## Hf3Ti2Si4 (space group P21/c)
ML-r2SCAN, quasi-harmonic to first order results
average linear CTE at 300 K (r2SCAN): 7 ppm/°C

## Sc3ZnO6 (space group Ia-3)
ML-r2SCAN, quasi-harmonic to first order results
average linear CTE at 300 K (r2SCAN): 9 ppm/°C

## Ge2 Rh2 Y1 (space group I4/mmm, No. 139)
ML-DFT-r2SCAN results
average linear thermal expansion coefficient at 300 K: 10 ppm/°C

## As4 Hf1 Mo3 (space group Pm-3m, No. 221)
ML-DFT-r2SCAN results
average linear thermal expansion coefficient at 300 K: 9 ppm/°C

## Al3 As4 La1 Ni4 (space group P-31m, No. 162)
ML-r2SCAN, quasi-harmonic to first order results
average linear CTE at 300 K (r2SCAN): 12 ppm/°C

## MgAlGa7CuP9 (space group P21/c)
ML-DFT-r2SCAN results
average linear thermal expansion coefficient at 300 K: 7 ppm/°C

## Rh5 Sb4 (space group I4/m, No. 87)
ML-DFT-r2SCAN results
average linear thermal expansion coefficient at 300 K: 10 ppm/°C

## Nb6CoNi (space group P3m1)
ML-r2SCAN, quasi-harmonic to first order results
average linear CTE at 300 K (r2SCAN): 7 ppm/°C